Surrogate-model predictions

monoclinic HfO2, nearest-neighbour pair of Sn occupying one Hf site and N substituting for O; ML-estimated HSE06 (remark: shallow levels aren't counted); energy of the +2/-1 transition above the valence band top 1.74 eV
ZnS (space group F-43m), mobile interstitial W carrying total charge +4, zinc-blende; surrogate r2SCAN; energy barrier for diffusion (excluding formation) 1.45 eV
β-Ga2O3, one Mo atom in place of a host Ga atom next to a single Ba atom replacing Ga; ML-estimated HSE06; defect-pair binding energy for Ba_Ga(-1) + Mo_Ga(+3) → Ba_Ga–Mo_Ga(+2) 1.29 eV
α-quartz SiO2, B on Si's site next to interstitial Si; ML-predicted HSE06; binding energy at E_F = the conduction band's bottom -0.16 eV